ML estimates for real and hypothetical materials

When SrZrN2(10-14) covered by hexagonal CdS(11-20) is calculated with ML-r²SCAN+rVV10 with HSE06 band edges, the valence offset (film less substrate) is -1.16 eV.
We ran ML-r²SCAN+rVV10 with HSE06 band edges on BaGeO3(001) covered by orthorhombic BaTiO3(010) and found that its valence offset (film less substrate) is 0.62 eV.
We ran ML-r²SCAN+rVV10 with HSE06 band edges on NaLuS2(10-14) covered by LaOF(100) and found that its valence offset (film less substrate) is -2.01 eV.
We ran ML-r²SCAN+rVV10 with HSE06 band edges on NaInS2(10-14) covered by SrF2(110) and found that its valence offset (film less substrate) is -4.04 eV.
When monoclinic ThO2(11-1) covered by Rb2HgO2(001) is calculated with ML-r²SCAN+rVV10 with HSE06 band edges, the valence offset (film less substrate) is 2.08 eV.
We ran ML-r²SCAN+rVV10 with HSE06 band edges on OsSi(100) covered by CdAs2(110), fit 2 and found that its valence offset (film less substrate) is -0.56 eV.
When Cmcm Sr2Ta2O7(010) on Pnma Sb2S3(100) is calculated with ML-r²SCAN+rVV10 with HSE06 band edges, the valence offset (film less substrate) is -1.87 eV.
When BaSnO3(110) covered by AlAs(110), fit 2 is calculated with ML-r²SCAN+rVV10 with HSE06 band edges, the valence offset (film less substrate) is 2.75 eV.
When F-43m GaAs(110) on Fm-3m Mg2Sn(111) is calculated with ML-r²SCAN+rVV10 with HSE06 band edges, the valence offset (film less substrate) is -0.76 eV.
When MoSe2(0001) covered by NaInSe2(11-20), fit 2 is calculated with ML-r²SCAN+rVV10 with HSE06 band edges, the valence offset (film less substrate) is -0.45 eV.
When SiB3(100) covered by La2Hf2O7(110) is calculated with ML-r²SCAN+rVV10 with HSE06 band edges, the valence offset (film less substrate) is -2.55 eV.
When hexagonal BN(0001) covered by BaSnO3(110) is calculated with ML-r²SCAN+rVV10 with HSE06 band edges, the valence offset (film less substrate) is -1.43 eV.
We ran ML-r²SCAN+rVV10 with HSE06 band edges on BaO(100) covered by InNbO4(010) and found that its valence offset (film less substrate) is -1.61 eV.
When Sr2B2O5(001) covered by hexagonal CuAlO2(10-10) is calculated with ML-r²SCAN+rVV10 with HSE06 band edges, the valence offset (film less substrate) is 1.91 eV.
When SnO2(101) covered by BaMg2Bi2(0001), fit 2 is calculated with ML-r²SCAN+rVV10 with HSE06 band edges, the valence offset (film less substrate) is 3.36 eV.
When SnS2(0001) covered by Cu2CdSnTe4(101), fit 2 is calculated with ML-r²SCAN+rVV10 with HSE06 band edges, the valence offset (film less substrate) is 1.80 eV.